Estimated by a model fitted to DFT

Crystal; Symmetry; System; Functional; Remark; Result
Si2N2O; Cmc21; F_O-Mn_i pair; surrogate HSE06; -; defect-pair binding energy for F_O(-1) + Mn_i(+1) → F_O–Mn_i(0) 2.01 eV
monoclinic HfO2; P21/c; K_Hf substitutional defect as a nearest neighbour of the Li interstitial; estimated HSE06; shallow levels aren't counted; transition level above valence band (0/-2) 1.6 eV
anatase TiO2; I41/amd; La_Ti-O_Ti complex; ML-predicted HSE06; shallow levels aren't counted; ε(+2/+1) − E_V 0.95 eV
silicon; -; 0 state of mobile interstitial Be; ML-estimated r2SCAN; -; hopping barrier for long-range diffusion 0.65 eV
InGaZnO4; P2/m; Sr occupying one In site and Ca on the In sublattice side by side, an ordered alloy; estimated HSE06; -; energy gain upon Ca_In(0) + Sr_In(+1) → Ca_In–Sr_In(+1) 0.58 eV
cubic BAs; F-43m; N substituting for As in the first coordination shell of substitutional Y on the B site; estimated HSE06; shallow levels aren't counted; location of ε(0/-1) above the valence band edge 1.58 eV
wurtzite GaN; -; complex of a single O interstitial and Br substituting for N at nearest-neighbour separation; surrogate HSE06; -; complex binding energy, Br_N(+2) + O_i(0) → Br_N–O_i(+2) 0 eV
4H-SiC; -; 1NN complex of a single Fe interstitial with the Ti-on-Si substitution; ML-estimated HSE06; -; binding energy evaluated at the valence band's top 0.63 eV
zinc-blende CdTe; -; Se_Te substitutional defect immediately neighbouring the F_Te substitutional defect; surrogate HSE06; -; fixed-charge binding energy for F_Te(-1) + Se_Te(0) → F_Te–Se_Te(-1) 0.16 eV
tetragonal SrTiO3; -; Ti vacancy beside Be substituting for Sr; ML-predicted HSE06; shallow levels aren't counted; E(+1/0) − E_VBM 0.6 eV
m-ZrO2; -; single In atom replacing Zr and the Ta_Zr substitutional defect on neighbouring sites; ML-HSE06; -; binding energy (positive if they attract) (In_Zr(+1) + Ta_Zr(+1) → In_Zr–Ta_Zr(+2)) -0.05 eV
wurtzite AlN; P63mc; first-neighbour pair formed by substitutional Cd on the Al site and the Al vacancy; ML-HSE06; -; binding energy of the neutral pair 0.83 eV
SnO2; -; Ta on interstitial sites [+2], rutile; surrogate r2SCAN; -; rate-limiting migration barrier 1.46 eV
hafnon, HfSiO4; -; As_Hf-Y_Hf pair; estimated HSE06; -; binding energy of the complex formed via As_Hf(-1) + Y_Hf(-1) → As_Hf–Y_Hf(-2) -0.15 eV
zinc-blende InP; -; As_In-Ni_i pair; surrogate HSE06; shallow levels aren't counted; (+1/0) level measured from the valence band maximum 0.71 eV
bixbyite In2O3; -; nearest-neighbour pair of a single P atom replacing In and Mg occupying one In site; ML-HSE06; -; binding energy (positive if they attract) (Mg_In(0) + P_In(+2) → Mg_In–P_In(+2)) 0.75 eV
cubic BN; -; C_B substitutional defect directly beside an interstitial Fe atom; ML-HSE06; -; binding energy with pair and constituents neutral 2.14 eV
ceria (CeO2); -; C replacing a Ce atom next to Si at a Ce site; surrogate HSE06; shallow levels aren't counted; distance of the 0/-2 level below the conduction band 0.54 eV
corundum (Al2O3); -; Zn in place of one Al atom beside a P atom occupying an O site; surrogate HSE06; shallow levels aren't counted; thermodynamic +6/+5 level above the valence band 0.03 eV
2H-MoS2; P63/mmc; O_S substitution beside Cl in place of one S atom; surrogate HSE06; shallow levels aren't counted; transition level above valence band (+1/0) 0.88 eV
GaP; F-43m; +1 state of vacancy-assisted As on P sites (with V_P), zinc-blende; ML-HSE06; -; migration barrier 2.77 eV
wurtzite ZnO; -; nearest-neighbour pair of O on the Zn sublattice and an interstitial Co atom; ML-HSE06; -; complex binding energy for total charge +2 2.06 eV
cubic diamond (C); -; Al on C's site next to interstitial Cu; estimated HSE06; shallow levels aren't counted; location of ε(-1/-2) above the valence band edge 5.09 eV
wurtzite BeO; -; B at a site normally held by Be immediately neighbouring the Zn_Be substitutional defect; ML-estimated HSE06; -; binding energy with the Fermi level at the conduction band's bottom -1.36 eV
beta-Si3N4; -; one Na atom in an interstitial position in the first coordination shell of an empty N lattice site; ML-HSE06; shallow levels aren't counted; transition level for 0/-1 relative to the VBM 3.92 eV
alpha-Ge; -; In on the Ge sublattice as a nearest neighbour of the F-on-Ge substitution; ML-predicted HSE06; shallow levels aren't counted; transition level below conduction band (0/-1) 0.05 eV
zinc-blende GaAs; F-43m; substitutional Hf on the Ga site in the first coordination shell of a vacancy left by a missing As atom; ML-HSE06; -; neutral binding energy 1.59 eV
HfZrO4; Pc; complex of boron substituting for zirconium and nitrogen on the oxygen site, an ordered alloy; ML-predicted HSE06; -; energy released by the reaction B_Zr(-3) + N_O(-1) → B_Zr–N_O(-4) -0.33 eV
β-Ga2O3; -; nearest-neighbour configuration of a single Ta atom replacing Ga and one Cl atom in place of a host O atom; ML-estimated HSE06; -; E_B (neutral) -0.04 eV
bixbyite Y2O3; -; Li-on-Y substitution next to one Fe atom in an interstitial position; ML-HSE06; -; energy released by the reaction Li_Y(-2) + Fe_i(+1) → Li_Y–Fe_i(-1) 1.35 eV
SiGe, ordered as zinc blende (the real alloy is random); -; B on the Ge sublattice immediately neighbouring an interstitial K atom; surrogate HSE06; -; fixed-charge binding energy (q = 0) 0.32 eV
hexagonal La2O3; P-3m1; aluminum replacing a lanthanum atom next to boron in place of one lanthanum atom; estimated HSE06; -; fixed-charge binding energy (q = 0) 0.35 eV